Rough figures, taken from calculations and perturbed at random

m-HfO2, niobium on the hafnium site next to strontium on the hafnium site
functional: approximate DFT-HSE06
remark: the host may rearrange around Sr_Hf(0)
binding energy (neutral defects, positive means attraction): 2.9 eV